Output of a DFT surrogate for real and hypothetical materials (not calculations)

compound; space group; case; functional; remark; result
Rb₂Y₂USe₆; C2/m, no. 12; -; ML-r2SCAN+rVV10; -; electron band mass 10 m₀
ordered In₀.₅Sc₀.₅N; Pmc2₁, no. 26; (120) surface plane; ML-r²SCAN; -; γ_surf 1.6 J/m^2
Pd(001)–C(110) (diamond structure) interface; -; -; ML-r2SCAN+rVV10 with HSE06 band edges; -; electron Schottky barrier 4.0 eV
BaSi₆ON₈; Imm2, no. 44; point defect Cl_O; ML-HSE; further charges may be stable; donor level (0/+1) above Ev 4.0 eV
Li₄HP₅O₁₅; P1̄, no. 2; -; ML-r²SCAN; -; shear modulus μ 27 GPa
bismuth tungstate; Pca2₁, no. 29; neutral point defect V_Bi, bismuth-rich environment; ML-r²SCAN; -; ΔEf 6.4 eV
Mg₃Ga₂; Pnma, no. 62; Mgᵢ diffusion, path: the easiest; ML-r2SCAN on a learned potential's paths; -; barrier height for migration 0.1 eV
Sr₂Pd₇NiB₃; I4̄m2, no. 119; -; ML-r²SCAN; -; unscreened plasma frequency 2.9 eV
Hf₃Ga; I4/mmm, no. 139; -; ML-r2SCAN, from the Fermi surface; -; ⟨ħω_p⟩ 3.7 eV
LaAs₂O₂N₃; P2₁/c, no. 14; -; ML-HSE; -; estimated bandgap 4.1 eV
a-Ge₁₃As₆₈Se₁₃S₆ (at.%); -; -; ML-r2SCAN+D3; a learned potential made the glass; energy of formation per atom 0.0 eV/atom
ordered Hf₀.₄Zr₀.₆Hg₂P₂; C2/m, no. 12; (021) surface plane; ML-RPBE; -; RPBE-calculated hydrogen adsorption energy ΔE_H* 0.0 eV
Pt(001)–SnO₂(110) (rutile type) interface; -; -; ML-r2SCAN+rVV10; this method failed a lab check; ideal work of separation 1.7 J/m^2
Fe₆₄Ti₂₀Zr₆B₁₀ metallic glass (at.%); -; -; ML-r²SCAN; a learned potential made the glass; ΔE_form 0.0 eV/atom
crystalline Nb₃HfC₄–amorphous HfSiO₄ interface, with 2 O/nm² at the interface; -; -; ML-r²SCAN; "a learned potential made the glass; this method failed a lab check"; effective workfunction Φ_eff 5.4 eV
Zn₂PdF₈; C2/m, no. 12; (021) surface plane, from the bulk band edges; ML-r²SCAN; -; IP 9.7 eV
Hf₂Ni–AlP(001) interface; -; -; ML-r2SCAN with HSE06 band edges; this method failed a lab check; electron Schottky barrier 0.5 eV
YH₂–diamond(001) interface; -; -; ML-r2SCAN with HSE06 band edges; this method failed a lab check; electron Schottky barrier 4.3 eV
YCoGe; Pnma, no. 62; (001) surface plane; ML-r²SCAN; -; workfunction 2.6 eV
Nb₃Ir–ZnS(110) interface; -; -; ML-r²SCAN; -; γ_int 0.9 J/m^2
NbN(101̄0) (P6̄m2) deposited on La₂SiO₅(101̄) (P2₁/c); -; -; ML-r2SCAN+rVV10 with HSE06 band edges; this method failed a lab check; electron Schottky barrier 3.7 eV
1L MoS₂/TiS₂ interface; -; -; ML-r2SCAN+rVV10 with HSE06 band edges; this method failed a lab check; electron Schottky barrier 1.6 eV
Ti₂C(110) (Fd3̄m) deposited on GaN(0001)B (P6₃mc), coincidence cell 2; -; -; ML-r2SCAN+rVV10 with HSE06 band edges; this method failed a lab check; electron Schottky barrier 0.6 eV
SiAg₂SbS₅; Cmcm, no. 63; -; ML-DD-RSH-CAM with spin-orbit coupling; -; estimated bandgap 0.6 eV